Calculated results with some random noise added

crystal; case; functional; Eb for EF at the VBM (positive means attraction) [eV]
alpha-GaN; Ge–F defect pair (Ge_Ga–F_N); approximate HSE06 hybrid DFT; -1.54